Q: What is the ML-estimated bulk modulus K of Ni2MnC?
A: 201 gigapascals.

Q: What is the ML-estimated shear modulus of Bi0.9Sb1.1Te3?
A: 20.7 gigapascals.

Q: What is the ML-estimated direct bandgap of Ag2LuI5?
A: 2.62 eV.

Q: What is the ML-estimated electrical resistivity of TmPd2Al3?
A: 28.8 μΩ cm.

Q: What is the ML-estimated energy of formation of SbF5?
A: -2.08 eV/at..

Q: What is the ML-estimated static permittivity of SrNb2N2O9?
A: 24.9.

Q: What is the ML-estimated fundamental gap of La1.9Dy0.1VCoO6?
A: 0.36 eV.

Q: What is the ML-estimated elastic constant C11 of FeNi2?
A: 240 GPa.

Q: What is the ML-estimated lattice part of the thermal conductivity of Co2Ti0.27V0.73Sn?
A: 9.9 W/(m K).

Q: What is the ML-estimated energy of formation of In3HCl10?
A: -1.15 eV/at..

Q: What is the ML-estimated fundamental gap of BaAl10O16?
A: 6.97 eV.

Q: What is the ML-estimated Debye temperature of YbCu2Bi2Se2O4?
A: 250 kelvin.

Q: What is the ML-estimated fundamental gap of cubic ClK0.02Li0.98 (Fm-3m, #225)?
A: 9.15 eV.

Q: What is the ML-estimated fundamental gap of Ta2Cu3O8?
A: 2.48 eV.

Q: What is the ML-estimated fundamental gap of Rb0.5Cs1.5ZrCl4Br2?
A: 4.26 eV.

Q: What is the ML-estimated fundamental gap of Ba0.98Mg0.02Ag2SnSe4?
A: 1.41 eV.